Machine-learning estimates, not calculations

crystal & symmetry & system & theory & result \\
\hline
hexagonal lanthanum oxide & P-3m1, no. 164 & Se substitutional on O neighboring a C substitutional on La & ML-predicted HSE06 & association energy (energy released on pairing) for neutral pair from neutral constituents 1.86 eV \\
low quartz (silica) & - & Mg substitutional on Si neighboring a Ca substitutional on Si & ML-HSE06 & association energy (energy released on pairing) for neutral pair from neutral constituents 3.9 eV \\
rutile tin dioxide & - & C_i migration, doubly positive & ML-predicted r2SCAN & migration barrier 1.4 eV \\
polar orthorhombic hafnium oxide & - & C_i migration, doubly positive & estimated r2SCAN & migration barrier 1.08 eV \\